Properties predicted by machine learning for possibly hypothetical materials:

[ML-r2SCAN+D4] CrO2I2 in C2/c, (11-1) surface: surface energy per unit area = 0.2 J/m²
[ML-DFT-r2SCAN] SnNbO4F in Cc, #9, (100)-oriented surface: surface energy per unit area = 0.8 J/m²